Learned estimates of DFT results for materials that may not exist:

- CrGa4Co in F-43m, no. 216: ML-DFT-r2SCAN imaginary part of the dielectric constant due to interband transitions at 3 eV 21.6
- La6CoNiAg2 in R-3, no. 148: ML-DFT-r2SCAN imaginary part of the dielectric constant due to interband transitions at 3 eV 10.7
- CNiPt2 in Pmmm, no. 47: ML-DFT-r2SCAN imaginary part of the dielectric constant due to interband transitions at 3 eV 13.9
- Ti4SiC2Se in P-43n, no. 218: ML-DFT-r2SCAN imaginary part of the dielectric constant due to interband transitions at 3 eV 12.8
- Sn4NiRhIr2 in P4/mmm, no. 123: ML-DFT-r2SCAN imaginary part of the dielectric constant due to interband transitions at 3 eV 11.8
- ordered In0.25Ga0.75 in I4/mmm, no. 139: ML-DFT-r2SCAN imaginary part of the dielectric constant due to interband transitions at 3 eV 5.04
- Nb7Ir2SeS14 in P4/mmm: ML-DFT-r2SCAN imaginary part of the dielectric constant due to interband transitions at 3 eV 10.8
- Ti21Si3Pt16 in P-4m2, no. 115: ML-DFT-r2SCAN imaginary part of the dielectric constant due to interband transitions at 3 eV 15.1
- BaZnIn2Ge in I4mm, no. 107: ML-DFT-r2SCAN imaginary part of the dielectric constant due to interband transitions at 3 eV 17.3
- NbIr3V2 in P-3m1, no. 164: ML-DFT-r2SCAN imaginary part of the dielectric constant due to interband transitions at 3 eV 29.9
- ZnCo2Cu2Ag4Mo3 in P4mm, no. 99: ML-DFT-r2SCAN imaginary part of the dielectric constant due to interband transitions at 3 eV 15.9
- Ti3PtGa3 in C2/m, no. 12: ML-DFT-r2SCAN imaginary part of the dielectric constant due to interband transitions at 3 eV 13.1
- CaYPt10 in Pmmm: ML-DFT-r2SCAN imaginary part of the dielectric constant due to interband transitions at 3 eV 12.0
- Mg4AgAuN2 in Amm2: ML-DFT-r2SCAN imaginary part of the dielectric constant due to interband transitions at 3 eV 7.43
- Sr2AgZn16 in R3m, no. 160: ML-DFT-r2SCAN imaginary part of the dielectric constant due to interband transitions at 3 eV 11.1
- ZrVGaFe6Ru in Pmm2: ML-DFT-r2SCAN imaginary part of the dielectric constant due to interband transitions at 3 eV 18.5